# Learned estimates of DFT results for real and hypothetical materials

[ML-r²SCAN+rVV10] film of tetragonal CdZnTe₂(112) [zincblende (110)] on α-AlAsO₄(011̄2): interface dipole = -1.38 eV
[ML-r²SCAN] Mo₄InTi₅ (P4/mmm): mean sound speed = 2.53 km/s